Formula  Theory  Remark  Interfacial cleavage energy [J/m2]
film of K(110) on TaSi2(10−11)  ML-r²SCAN+rVV10  this method failed a lab check  1.1
NiAl(110) on Sr-ended SrSnO3(010) (orthorhombic perovskite structure)  ML-r²SCAN+rVV10  this method failed a lab check  1.0